# Machine-learning estimates for known or invented materials (not calculations)

Tin dissolved at low concentration in rhombohedral elemental antimony in R-3m was studied in ML-r²SCAN+rVV10, where its heat of solution from its element equals 0.05 eV.

Within ML-r2SCAN meta-GGA, the CuS/CdSe (0001) interface is found to have an interface energy of 0.48 J/m².

Within ML-r²SCAN+U, orthorhombic lutetium manganite in Pna21 is found to have a mean electron mass of 2.34 m_e.

Within ML-HSE06 hybrid DFT, GaB2O4(OH) in P31 is found to have an estimated band gap of 6.83 eV.